However they are worded, all statements below give machine-learned estimates of the named method's results, not calculations or measurements. Some random noise has been added.

As for Ag on Sn's site next to interstitial Au in alpha-SnO (P4/nmm), the E_bind for neutral defects (positive if bound) with ML-estimated HSE comes out at about 0.44 eV.
According to ML-estimated HSE, the binding energy (positive if they attract) (between neutral defects) for the complex formed by a Ga vacancy and Se on the O site (V_Ga–Se_O) in InGaZnO₄ (IGZO) (P2/m, monoclinic, alloy in an ordered configuration) equals about 3.6 eV.
The ML-estimated HSE result for the attachment energy (one extra neutral interstitial joining a neutral cluster, positive if bound) of an interstitial Co atom bound to the Se4V complex in diamond cubic silicon (No. 227) is 0.02 eV.
Estimated interface segregation energy (lowest-energy interface site minus semiconductor bulk site) for a single Zn atom replacing Si where TiAl3 meets Si(100) (remark: an idealized interface) (ML-estimated r²SCAN): about -2.8 eV.
At the ML-estimated r²SCAN level, the film-substrate work of separation (including relaxation, with the impurity remaining on the surface where it is more stable) for Nb(110) deposited over S at a coverage of 2/3 ML on TiN(110) (remark: not checked against measurements) is 1.65 J m⁻².
ML-estimated r²SCAN predicts the interfacial segregation energy (energy at the preferred interface site, taking the semiconductor interior as zero) for the B_Ge substitutional defect at the interface of Ge(110) with an overlayer of ErSi (remark: an idealized interface) to be -0.6 eV.
Estimated relaxed interfacial work of separation for the Co(0001)/YOF(0001) boundary decorated with 8.1 atoms of N per square nanometre (remark: this method failed a lab check: a work of adhesion's change between two substrates) (ML-estimated r2SCAN+rVV10): 0.5 J m⁻².
Density functional theory with ML-estimated HSE puts the interstitial trapping energy (energy before capture minus energy after, neutral charge states throughout) for the complex formed when the Pd interstitial joins the C3V complex in diamond-cubic Ge (Fd-3m) at about 2.91 eV.
In ML-estimated HSE, the incremental interstitial binding energy associated with the defect in germanium made by adding a single vanadium interstitial to a complex of one vacancy and two B on adjoining lattice sites (remark: all defects neutral) is 4.5 eV.
The short answer is that the ML-estimated r²SCAN interface segregation energy (lowest-energy interface site minus semiconductor bulk site) for Mo at an interstitial site at the SiGe(110) face beneath a layer of IrSi (MnP type) (remark: an idealized interface) is about -0.52 eV.
Question: For the Al(001)-on-C49-type TiSi2(001) interface carrying 6.3e14 atoms/cm² of N (remark: not checked against measurements), what is the work of separation in ML-estimated r²SCAN? Answer: 1.43 J m⁻².
Method: ML-estimated r2SCAN+rVV10; property: relaxed adhesion energy (work per area to split the interface, minimized over which surface keeps the impurity); structure: Ta-ended Ta2N(0001) coated with Au(111), with 7.3 atoms/nm² of F at the boundary (remark: this method has passed no lab check, and failed one on pairs that react); value: about 1.31 J m⁻².
Estimated work of separation after relaxation for an overlayer of Sn(100) on SnO(001) with a sheet density of 7.7e14 Cl atoms per cm² at the buried interface (remark: this method failed a lab check: a work of adhesion's change between two substrates) (ML-estimated r2SCAN+rVV10): 0.4 J m⁻².
The entry for an interstitial Zr atom at the interface between CoSi and SiGe(100) (remark: an idealized interface) records the ML-estimated r²SCAN bulk-to-interface transfer energy (dopant energy at the best interface site minus that in the semiconductor) as about -2.8 eV.
